* Ga3AlSb4 (P-43m), (100) surface, from the bulk band edges: ML-HSE06 ionization energy 4.69 eV
* Rb2Nb3O5Cl7 (C2/c), (100) surface, from the bulk band edges: ML-HSE06 ionization energy 7.73 eV
* CaHgP2O7(1-12) surface (P-1), from the bulk band edges: ML-r2SCAN ionization energy 7.39 eV
* Cd4TeSe3 (P-43m), (100) surface, from the bulk band edges: ML-r2SCAN ionization energy 5.59 eV
* AgSnF5 (silver tin fluoride) (C2/c), (100) face, from the bulk band edges: ML-r2SCAN ionization energy 7.01 eV
* RuNb3O10 (ruthenium niobium oxide) (I4/mmm), (001) face, from the bulk band edges: ML-r2SCAN ionization energy 7.05 eV
* BaCuAs2O7(100) surface (Pnma), from the bulk band edges: ML-HSE06 ionization energy 7.46 eV
* Sr8PrEuHf2O16(10-1) surface (P21), from the bulk band edges: ML-r2SCAN+U (remark: 4f levels left out) ionization energy 4.09 eV
* europium(III) perchlorate(10-10) surface (P63/m), from the bulk band edges: ML-r2SCAN ionization energy 9.07 eV
* BiTiO4 (P-1), (100) surface, from the bulk band edges: ML-HSE06 ionization energy 6.45 eV
* potassium palladium(II) chloride(111) surface (P4/mmm), from the bulk band edges: ML-r2SCAN+rVV10 ionization energy 6.43 eV
* GaBTe3 (R-3c), (10-14) surface, from the bulk band edges: ML-HSE06 ionization energy 5.30 eV
* PSbF10(01-4) surface (P-1), from the bulk band edges: ML-HSE06 ionization energy 11.82 eV
* Cu2ZnSiSe2S2(20-25) surface (R3), from the bulk band edges: ML-r2SCAN ionization energy 5.31 eV
* scandium orthoaluminate(10-11) surface (P63/mmc), from the bulk band edges: ML-HSE06 ionization energy 6.24 eV
* SrPdSc2O6 (P63/mcm), (11-21) surface, from the bulk band edges: ML-HSE06 ionization energy 6.94 eV
* Ti2O3F2(011) surface (Immm), from the bulk band edges: ML-r2SCAN ionization energy 8.41 eV
* BaZr4(AsO4)6(10-14) surface (R-3), from the bulk band edges: ML-HSE06 ionization energy 8.47 eV
* GaAsTe (Pnma), (001) surface, from the bulk band edges: ML-HSE06 ionization energy 5.10 eV
* Mg2OSe(101) surface (Pmmn), from the bulk band edges: ML-HSE06 ionization energy 6.01 eV
* Ba2YScTe5 (barium yttrium scandium telluride) (Cmc21), (010) face, from the bulk band edges: ML-HSE06 ionization energy 5.72 eV
* kutnohorite CaMn(CO3)2(10-14) surface, from the bulk band edges: ML-r2SCAN+U ionization energy 5.90 eV
* Y4N2Te2S (C2/m), (20-1) surface, from the bulk band edges: ML-r2SCAN ionization energy 4.79 eV
* Na7UBH2S9O16(100) surface (Pbcm), from the bulk band edges: ML-HSE06 ionization energy 6.25 eV